Learned estimates of DFT results for materials that may not exist.

Ag3Ge [P63/mmc] was studied in ML-r²SCAN, quasi-harmonic to first order, where its mean linear thermal expansion coefficient at room temperature from r2SCAN equals 23 10⁻⁶/K. YNi4Ge2 [P42/mnm] was studied in ML-r²SCAN, quasi-harmonic to first order, where its mean linear thermal expansion coefficient at room temperature from r2SCAN equals 12 10⁻⁶/K. Within ML-r2SCAN, Li3Be3As2P [P4/nmm] is found to have a mean linear CTE at room temperature of 20 10⁻⁶/K. Within ML-r²SCAN, quasi-harmonic to first order, CaMg2Si2O7 [C2/c] is found to have a mean linear thermal expansion coefficient at room temperature from r2SCAN of 9 10⁻⁶/K. Within ML-r2SCAN, ordered MgHf0.5Zr0.5 [Pm] is found to have a mean linear CTE at room temperature of 11 10⁻⁶/K. Within ML-r²SCAN+rVV10, Sb2TeS2 [R-3m] is found to have a mean linear CTE at room temperature of 20 10⁻⁶/K. Within ML-r2SCAN, PdO2 [P42/mnm] is found to have a mean linear CTE at room temperature of 5 10⁻⁶/K. BaCu2Rh4W4 [P4/mmm] was studied in ML-r²SCAN, quasi-harmonic to first order, where its mean linear thermal expansion coefficient at room temperature from r2SCAN equals 9 10⁻⁶/K.